Machine-learning estimates for real and hypothetical materials:

ML-r2SCAN gives Nb2Ir3Au3 in #47 an intraband plasma frequency of 3.79 eV. ML-r2SCAN predicts that MgNi4Zn in #216 has an intraband plasma frequency of 4.75 eV. ML-r2SCAN predicts that Mn2Si3GeW8 in #191 has an intraband plasma frequency of 3.38 eV. ML-r2SCAN gives Sr8InGa2 in C2/m an intraband plasma frequency of 1.39 eV. ML-r2SCAN gives Zr10NbPd8 in #36 an intraband plasma frequency of 2.43 eV. ML-r2SCAN predicts that Hf2PtB6 in #55 has an intraband plasma frequency of 3.21 eV. ML-r2SCAN+rVV10 gives Sr6Sn2AsS in #14 an intraband plasma frequency of 1.29 eV. ML-r2SCAN+rVV10, from the Fermi surface predicts that Dy5Te3PdSe6 in C2/c has an average plasma frequency ω_p of 1.48 eV. ML-r2SCAN gives Sc2MoC2 in #15 an intraband plasma frequency of 2.82 eV. ML-r2SCAN gives Zn4Ni3IrRu16 in #148 an intraband plasma frequency of 3.21 eV. ML-r2SCAN predicts that La3Sb2P in #70 has an intraband plasma frequency of 0.70 eV. ML-r2SCAN predicts that ZrMnCo4Ge4 in #11 has an intraband plasma frequency of 1.94 eV. ML-r2SCAN gives Zr5Ta14Nb5 in #26 an intraband plasma frequency of 3.58 eV. ML-r2SCAN gives Zr2AgAuGa2 in #156 an intraband plasma frequency of 1.92 eV. ML-r2SCAN gives La3CoAl3Si2 in #189 an intraband plasma frequency of 2.25 eV. ML-r2SCAN predicts that Hf3Zn3GaGe2 in #189 has an intraband plasma frequency of 2.68 eV. ML-r2SCAN+rVV10 gives NiAu4S3 in P-1 an intraband plasma frequency of 1.34 eV. ML-r2SCAN gives Dy6AuMg5 in #6 an intraband plasma frequency of 2.47 eV. ML-r2SCAN predicts that Sc3RuZn8 in #47 has an intraband plasma frequency of 3.27 eV. ML-r2SCAN predicts that Ca2Zn4In3 in #166 has an intraband plasma frequency of 4.64 eV. ML-r2SCAN predicts that Mn13Fe2 in C2/m has an intraband plasma frequency of 2.49 eV. ML-r2SCAN predicts that CuZnSn in F-43m has an intraband plasma frequency of 8.38 eV. ML-r2SCAN predicts that W4Co15 in P63/m has an intraband plasma frequency of 2.33 eV. ML-r2SCAN+rVV10 gives Ra6AgS5 in #25 an intraband plasma frequency of 1.23 eV. ML-r2SCAN gives Sr4Ga12Bi7N in Cm an intraband plasma frequency of 1.97 eV. ML-r2SCAN, from the Fermi surface gives Ti3NbMn in #129 an average plasma frequency ω_p of 3.89 eV. ML-r2SCAN gives LaPb4As3 in #123 an intraband plasma frequency of 3.43 eV. ML-r2SCAN predicts that Ba7RaZn16Ir16 in #216 has an intraband plasma frequency of 1.75 eV. ML-r2SCAN gives Hf4As3P in #164 an intraband plasma frequency of 2.84 eV. ML-r2SCAN predicts that LaPdGe in #12 has an intraband plasma frequency of 3.07 eV. ML-r2SCAN predicts that GdFe5Al4 in I4/mmm has an intraband plasma frequency of 3.41 eV. ML-r2SCAN gives Ba2Sc8Co3Ir5 in #139 an intraband plasma frequency of 2.44 eV.